* 1T-TaSe2 contact to single-layer GaS: ML-r2SCAN+rVV10 unrelaxed work of separation W_sep 0.26 J m-2
* BaGaWO5 in C2/c: ML-r2SCAN+U electron effective mass 2.24 m₀
* Sr2Ca3Bi10Pt5O30 in P-1: ML-r2SCAN meta-GGA bulk elastic modulus 82 GPa
* rhombohedral MgCN2(01-12) grown on trigonal AlPO4(0001): ML-r2SCAN+rVV10 (remark: this method failed a lab check) interfacial work of separation 1.40 J m-2